Crystal	Space group	System	Method	Result
Hf2Mg5Mo2N10	P-4m2	temperature: 300	ML-r2SCAN meta-GGA	lattice contribution to the thermal conductivity at 300 K (directional average, single isotope per element, r2SCAN + BTE) 18.4 W/(m K)
nickel cobalt vanadium oxide (NiCoV₂O₇)	#1	at 300 K	ML-r²SCAN+U	lattice thermal conductivity κ_l in the absence of isotopic disorder 4.6 W/(m K)
cesium praseodymium molybdenum oxide (CsPrMo₂O₈)	#13	at 300 K	ML-r2SCAN meta-GGA	lattice thermal conductivity κ_l in the absence of isotopic disorder 1.02 W/(m K)
iron titanium oxide (Fe₂Ti₃O₈)	#12	at 300 K	ML-r²SCAN+U	lattice thermal conductivity κ_l in the absence of isotopic disorder 4.5 W/(m K)